# Machine-learning estimates for real and hypothetical materials

TaSi3Mo5Pb9 in P1, (10-1) surface
functional: ML-RPBE
adsorption energy of C by RPBE: 2.82 eV

Ba6Sc5NiRhPb3 in Pmmn, (001) surface
functional: ML-RPBE
adsorption energy of H by RPBE: -0.46 eV

SrRhGeH in P4/mmm, (110) surface
functional: ML-RPBE
adsorption energy of N by RPBE: 0.28 eV

tetragonal NiGe3P4(102) in I-42m, #121
functional: ML-RPBE
adsorption energy of N by RPBE: 0.96 eV

cubic Zn4WNb(110) in F-43m, #216
functional: ML-RPBE
adsorption energy of OH by RPBE: -1.14 eV

cubic Ni5Ta(111) in F-43m, #216
functional: ML-RPBE
adsorption energy of H by RPBE: -0.66 eV

orthorhombic PuPr2S5(001) in Pnma, #62
functional: an ML model of the study of adsorption in HSE06 (starting from r²SCAN+rVV10's structures)
adsorption energy of CO by HSE06: -0.32 eV

Be3Si8Os3W2 in I4/mmm, (101) surface
functional: an ML model of the study of adsorption in HSE06+D4 (starting from r²SCAN's structures)
adsorption energy of CO by HSE06+D4: -2.22 eV

orthorhombic Zn2AuHf(001) in Pmmn, #59
functional: an ML model of the study of adsorption in HSE06 (starting from r²SCAN's structures)
adsorption energy of H by HSE06: -0.31 eV

triclinic VI2·2H2O(1-22) in P-1, #2
functional: an ML model of the study of adsorption in HSE06+D4 (starting from r²SCAN's structures)
adsorption energy of H by HSE06+D4: 0.73 eV

hexagonal Sn3AuGa5(10-10) in P6_3/mcm, #193
functional: ML-RPBE
adsorption energy of N by RPBE: 0.82 eV

orthorhombic TiSi3Te8(102) in Pbcm, #57
functional: ML-RPBE
adsorption energy of N by RPBE: 0.53 eV

monoclinic AuPtTeO6(10-1) in C2/c, #15
functional: an ML model of the study of adsorption in HSE06+D4 (starting from r²SCAN's structures)
adsorption energy of H2O by HSE06+D4: -1.26 eV

orthorhombic CrS(130) in Cmcm, #63
functional: ML-RPBE
adsorption energy of H by RPBE: 0.44 eV

orthorhombic Ga5CuSi5Mo4Au(021) in Cmmm, #65
functional: ML-RPBE
adsorption energy of H by RPBE: -0.34 eV

monoclinic Pt5Ni4(111) in C2/m, #12
functional: an ML model of the study of adsorption in HSE06 (starting from r²SCAN's structures)
adsorption energy of H by HSE06: -0.59 eV